These calculated values have been blurred a little, so none is exact.

The short answer is that the approximate HSE06 impurity energy difference (In$_{0.5}$Al$_{0.5}$P bulk minus In$_{0.5}$Ga$_{0.5}$P bulk) for Fe in place of Al, Ga or In at the interface of In0.5Al0.5P on In0.5Ga0.5P(001) (1.55×10¹⁴ per cm²) is about 0.11 eV.
The valence band step from the substrate to the film obtained with approximate r2SCAN+rVV10 with HSE06 band edges for a film of tetragonal SrS$_2$(112) on rhombohedral double perovskite Ba$_2$BiSbO$_6$(11$\bar{2}$0) is 1.5 eV.
According to approximate HSE06, the pairing energy (neutral defects, energy cost of separating the pair) for a Si-for-In substitution adjacent to a Sn-for-In substitution (SiIn–SnIn) in CuAu-I ordered InGaAs$_2$ (P$\bar{4}$m2, an ordered alloy) equals -0.41 eV.
The value we adopt for the approximate r2SCAN+rVV10 with HSE06 band edges conduction band step from the substrate to the film of P63/mmc MoS2(0001) on F-43m AlSb(111)B is -0.82 eV.
The table lists the approximate r2SCAN lowest energy found at a separation of 4.56 Å relative to the nearest-neighbor pair (charge state +3) for In on Zn's site next to Sn on Zn's site in wurtzite ZnO (P63mc) as -0.17 eV.
The peak energy of the highest guest-atom jump for diffusion of the S$_{As}$-V$_{As}$ complex in aluminum arsenide (+2 charge state) (remark: The guest and the vacancy have formal charges of one sign, so they may repel, and be kept together only by the definition), according to approximate r2SCAN, is 2.62 eV.
In approximate r2SCAN+rVV10 with HSE06 band edges, the electron injection barrier associated with tetragonal Nb$_5$Se$_4$(100)/orthorhombic BeSiN$_2$(010) (remark: this method failed a lab check: a barrier's change between two metals on one substrate) is about 2.89 eV.
Evaluating the valence band step from the top layer to the bottom layer for the CaFI/Mg(OH)$_2$ vdW heterojunction (remark: this method failed a lab check: barrier for holes) with approximate r2SCAN+rVV10 with HSE06 band edges gives about 1.54 eV.
The approximate r2SCAN+rVV10 with HSE06 band edges functional places the valence band step from the substrate to the film for a film of hexagonal MoSe$_2$(0001) on antifluorite K$_2$Te(111) at about -0.60 eV.
Evaluating the (1+/0) defect level below the bottom of the conduction band for substitutional Se adjacent to a lattice vacancy (SeSi–VSi) in silicon with approximate HSE06 gives 0.8 eV.
The value we adopt for the approximate r2SCAN E$_{seg}$ (relative to bulk GaSb) of Ge substituting for Ga at the InAs/GaSb(001) heterointerface (1.33×10¹⁴ per cm²) is about 0.0 eV.
